Properties predicted by machine learning for real and hypothetical materials.

[ML-HSE06 hybrid DFT] Mg2GaSbN4 (Pmn21), S on N's site (remark: further charges may be stable): E(0/+1) - E_VBM = 2.6 eV
[ML-HSE06 hybrid DFT] K2Ca2US6 (C2/m), native sulfur interstitial (remark: further charges may be stable): E(0/+1) - E_VBM = 0.5 eV
[ML-r2SCAN with HSE06 band edges] YTaO4 (I41/a), tantalum-on-yttrium antisite (remark: further charges may be stable): E(0/+1) - E_VBM = 5.1 eV
[ML-r2SCAN+rVV10 with HSE06 band edges] K3NbSe4 (Pnma), bromine incorporated on the selenium sublattice (remark: further charges may be stable): E(0/+1) - E_VBM = 1.8 eV
[ML-HSE06 hybrid DFT] ZnFe2O4 (Fd-3m), vanadium incorporated on the zinc sublattice (remark: further charges may be stable): E(0/+1) - E_VBM = 2.8 eV
[ML-DD-RSH-CAM] BaPt2S3 (P41212), Sb on S's site (remark: further charges may be stable): E(0/+1) - E_VBM = 0.6 eV
[ML-HSE06 hybrid DFT] Y2ZnHfO6 (P21/c), O vacancy (remark: further charges may be stable): E(0/+1) - E_VBM = 3.5 eV
[ML-HSE06 hybrid DFT] Na4SrSi3O9 (R32), arsenic incorporated on the silicon sublattice (remark: further charges may be stable): E(0/+1) - E_VBM = 3.7 eV